- Na2LiP (space group P6_3/mmc): ML-r2SCAN+rVV10 bulk modulus 30.9 GPa
- BaSnO3/SrHf0.5Zr0.5O3 interface grown on SrSnO3(001): an ML model of a dielectric-dependent hybrid with spin–orbit coupling (remark: this method failed a lab check) barrier height for holes going from BaSnO3 to SrZr0.5Hf0.5O3 -0.12 eV
- Li4CrO5 (space group C2/c): ML-r2SCAN+rVV10 predicted band-gap energy 1.25 eV
- Ca2ScF7 (space group P21/c): ML-r2SCAN and HSE06 ε(0) 9.1